V<sub>5</sub>MoGeSi (Pmm2, #25), neutral vacant vanadium site, V-rich chemical potentials; ML-r²SCAN; E<sub>f</sub> 1.96 eV
ZnAsMoO<sub>4</sub> (C2/c, #15); ML-r2SCAN+U and HSE06; high-frequency dielectric constant ε<sub>∞</sub> 4.52
C:H glass (48 at.% H, 2.213 g/cc); ML-r2SCAN+rVV10 (remark: a learned potential made the glass); formation energy per atom (E<sub>form</sub>) 0.19 eV atom⁻¹
Sr<sub>3</sub>NiO<sub>4</sub> (Pmmm, #47), (111) face; ML-r²SCAN; E<sub>surf</sub> 0.86 J/m^2
SrHf0.5Ti0.5O3/Ba0.5Sr0.5Zr0.5Ge0.5O3 on Ba0.5Ca0.5SnO3(001); an ML model of a dielectric-dependent hybrid with spin–orbit coupling (remark: this method failed a lab check); electron barrier from the first layer into the second layer 1.49 eV
La<sub>2</sub>ScN<sub>3</sub> (Pm, #6), neutral vacant nitrogen site, N-rich chemical potentials; ML-r²SCAN; E<sub>f</sub> 2.43 eV
CaAl<sub>2</sub>S<sub>4</sub> (Pnma, #62), (101) face; ML-r²SCAN; ionization energy 6.32 eV
Bi<sub>2</sub>ScAlO<sub>6</sub> (P2<sub>1</sub>/c, #14); ML-HSE; predicted E<sub>gap</sub> 3.77 eV